Estimates for ideal, clean interfaces

ML-predicted r2SCAN+rVV10 run on Fm-3m Co2MnGe(111) on Pm-3m FeCo(110) finished: ideal work of separation = 4.61 J/m^2
ML-predicted r2SCAN+rVV10 run on P4132 Nb3Al2C(100) on Fd-3m YNi2(100) finished: ideal work of separation = 3.88 J/m^2